Machine-learning estimates, not calculations

orthorhombic V₃B₄(001)/cubic BaS(100) / ML-predicted r2SCAN+rVV10 (remark: this method failed a lab check: work of separation) / work of separation 1.25 J/m²
Au(001) deposited on BaWO₄(001) / ML-predicted r2SCAN+rVV10 (remark: this method failed a lab check: a work of adhesion's change between two substrates) / work of separation 0.54 J/m²
tetragonal Mo₃B₂(100)/cubic SrF₂(110) / ML-predicted r2SCAN+rVV10 (remark: this method failed a lab check: work of separation) / work of separation 1.43 J/m²
trigonal Ti₃O(10-10)/hexagonal ZnO(10-10) / ML-predicted r2SCAN+rVV10 (remark: this method failed a lab check: work of separation) / work of separation 2.98 J/m²
fcc Ac(111)/TiSi₂(021) [Cmcm] / ML-predicted r2SCAN+rVV10 / work of separation 2.56 J/m²
hexagonal Ta₂AlC(0001)/cubic BP(111)A / ML-predicted r2SCAN+rVV10 (remark: this method failed a lab check: work of separation) / work of separation 4.62 J/m²
tetragonal Sn(110)/orthorhombic BaGeO₃(001) / ML-predicted r2SCAN+rVV10 (remark: this method failed a lab check: work of separation) / work of separation 0.48 J/m²
rhombohedral BiI₃(01-12)/tetragonal BaMoO₄(112) / ML-predicted r2SCAN+rVV10 / work of separation 0.44 J/m²
P42/mnm CoGa3(001) on P4/mmm MnPt(001) / ML-predicted r2SCAN+rVV10 / work of separation 3.54 J/m²
β-W(110)/orthorhombic LaInO₃(001) / ML-predicted r2SCAN+rVV10 (remark: this method failed a lab check: work of separation) / work of separation 2.76 J/m²
hexagonal SrAg₅(11-21)/tetragonal Ta₃B₂(100) / ML-predicted r2SCAN+rVV10 / work of separation 2.46 J/m²
cubic LaRh₂(111)/monoclinic MnPS₃(001) / ML-predicted r2SCAN+rVV10 (remark: this method failed a lab check: work of separation) / work of separation 1.56 J/m²
fcc Pt(110)/α-AlAsO₄(10-12) / ML-predicted r2SCAN+rVV10 (remark: this method failed a lab check: work of separation) / work of separation 1.99 J/m²
α-Ta(110)/hexagonal ZnO(11-20) / ML-predicted r2SCAN+rVV10 (remark: this method failed a lab check: work of separation) / work of separation 3.04 J/m²
Ru(0001) on CeO2(111) (fluorite structure) / ML-predicted r2SCAN+rVV10 (remark: this method failed a lab check: a work of adhesion's change between two substrates) / work of separation 1.76 J/m²
hexagonal Nb₃S₄(10-10)/tetragonal Pb₂ZrTiO₆(100) [perovskite (110)] / ML-predicted r2SCAN+rVV10 (remark: this method failed a lab check: work of separation) / work of separation 1.54 J/m²